# Learned estimates of DFT results for materials that may not exist (not first-principles results)

Within ML-HSE06, a substitutional F impurity at the S site in Ba₂SeS (R3̄m) (remark: further charges may be stable) is found to have a (+1/0) CTL above the VBM of 2.92 eV.